Estimates for ideal, clean interfaces

Pm3̄m MgAg(110)/P6̄2m Pd₂Ge(101̄0) interface by surrogate r²SCAN+rVV10 → work of separation W_sep 2.44 J/m^2
Fm3̄m Pd(100)/P6₃/mmc Ta₂AlC(0001) interface by surrogate r²SCAN+rVV10 → work of separation W_sep 5.92 J/m^2
P6₃/mmc ZrNi₃(0001)/Pm3̄m HoRh(110) interface by surrogate r²SCAN+rVV10 → work of separation W_sep 3.31 J/m^2
Pnma ZrPtGe(100)/Pmn2₁ Cu₂CdSiS₄(010) interface by surrogate r²SCAN+rVV10 (remark: this method failed a lab check: work of separation) → work of separation W_sep 1.84 J/m^2
Fm3̄m PtSn₂(111)/R3̄m Ba₂PCl(011̄2) interface by surrogate r²SCAN+rVV10 (remark: this method failed a lab check: work of separation) → work of separation W_sep 0.81 J/m^2
Fm3̄m RbBr(110)/R3̄c TeO₃(011̄2) interface by surrogate r²SCAN+rVV10 → work of separation W_sep 0.74 J/m^2
P4/nmm Ba₂OTe(001)/Pbcn CaNb₂O₆(010) interface by surrogate r²SCAN+rVV10 → work of separation W_sep 0.8 J/m^2
Pm3̄m TiRu(110)/P6₃/mcm Y₅Si₃(0001) interface by surrogate r²SCAN+rVV10 → work of separation W_sep 3.21 J/m^2
Ibam Ba₂ZnSb₂(110)/P4̄2₁m BaS₃(101) interface by surrogate r²SCAN+rVV10 → work of separation W_sep 0.63 J/m^2
Pmmn TaNi₃(010)/R3̄m RbSmSe₂(101̄4) interface by surrogate r²SCAN+rVV10 (remark: this method failed a lab check: work of separation) → work of separation W_sep 2.02 J/m^2
Pnma TiSi(001)/Fm3̄m BaF₂(111) interface by surrogate r²SCAN+rVV10 (remark: this method failed a lab check: work of separation) → work of separation W_sep 1 J/m^2
Pm3̄m KZnF₃(110)/Pnma CaSnO₃(100) interface by surrogate r²SCAN+rVV10 → work of separation W_sep 2.17 J/m^2